Calculated results with some random noise added

{"formula": "m-hafnia", "case": "indium-aluminum pair (InHf–AlHf)", "xc": "approximate HSE06", "remark": "the host may rearrange around Al_Hf–In_Hf(0)", "pairing energy ((Al_Hf-In_Hf)[0] formed from Al_Hf[0] + In_Hf[0], positive = bound) [eV]": 1.62}